Machine-learned estimates follow: all values approximate what the named method would give, and none is a calculation or measurement. Some random noise has been added.

For RuAl(110) on bixbyite-structured In<sub>2</sub>O<sub>3</sub>(110) with 6.9 atoms/nm² of chlorine where the two meet (remark: this method failed a lab check: a work of adhesion's change between two substrates), we find the surrogate r²SCAN+rVV10 relaxed film-substrate work of separation to be 0.6 J/m2.
The value we adopt for the surrogate r2SCAN film-substrate work of separation (including relaxation, with the impurity remaining on the surface where it is more stable) of Ca(111) on C-terminated WC(0001) with a sheet density of 5.3e14 sulfur atoms per cm² between them (remark: not checked against measurements) is 2.6 J/m2.
We consider a film of W(110) on Pd<sub>2</sub>Si(10-11) with 8.2 atoms/nm² of sulfur at the interface (remark: not checked against measurements), for which the surrogate r2SCAN work of separation after relaxation is 0.4 J/m2.
In this work, the work of separation (relaxed separated slabs minus the joined interface, per unit area, with the impurity on its preferred side) for CuZn(110) bonded to Zr-terminated Zr<sub>2</sub>SnC(0001) with boron at a dose of 3.1e14 cm^-2 in between (remark: this method has passed no lab check, and failed one on pairs that react) at the surrogate r²SCAN+rVV10 level is 4.3 J/m2.
Within surrogate r²SCAN+rVV10, the relaxed work of separation for the interface between Ni(111) and β-silicon nitride-structured Si<sub>3</sub>N<sub>4</sub>(0001) containing 12.0 atoms of phosphorus per square nanometre (remark: this method failed its lab check) comes to 1.5 J/m2.
Entry for Mo(110) deposited over 1/2 ML of silicon on tetragonal zirconia-structured ZrO<sub>2</sub>(001) (remark: this method failed a lab check: a work of adhesion's change between two substrates): surrogate r²SCAN+rVV10 interfacial work of separation (both surfaces relaxed, impurity retained by the one that binds it more strongly) = 1.15 J/m2.
The relaxed separation energy per unit area that surrogate r²SCAN+rVV10 assigns to the interface between In(101) and YF<sub>3</sub>(010) containing magnesium at 9.9 atoms per nm² (remark: this method failed a lab check: a work of adhesion's change between two substrates) is 0.6 J/m2.
Estimated relaxed interfacial work of separation for the Pb(111)/RuB<sub>2</sub>(110) interface with 10.0 hydrogen atoms per square nanometre (remark: this method has passed no lab check, and failed one on pairs that react) (surrogate r²SCAN+rVV10): about 0.7 J/m2.
Density functional theory with surrogate r²SCAN+rVV10 puts the relaxed separation work (lower of the values for leaving the impurity on the film or on the substrate) for Au(111) on Ti-terminated TiB<sub>2</sub>(0001) with 1.14 ML of carbon trapped beneath the film (remark: this method has passed no lab check, and failed one on pairs that react) at 1.1 J/m2.
Based on surrogate r2SCAN, the relaxed separation work (lower of the values for leaving the impurity on the film or on the substrate) for Cu<sub>3</sub>Au(111) on VB(101) with an amount of hydrogen equivalent to 3/4 ML where the two meet (remark: not checked against measurements) is estimated at 1.3 J/m2.
Our surrogate r²SCAN+rVV10 estimate of the work of separation (relaxed, with the impurity staying on whichever surface gives the lower energy) for the Ag(111)/tetragonal zirconia-structured ZrO<sub>2</sub>(001) interface after the addition of oxygen at an areal density of 10.1 nm^-2 (remark: this method failed a lab check: a work of adhesion's change between two substrates) is 0.6 J/m2.
We consider the Cu(111)/Ti<sub>2</sub>N(111) junction incorporating boron at 0.55 monolayer coverage (remark: not checked against measurements), for which the surrogate r2SCAN relaxed work of separation is 3.5 J/m2.
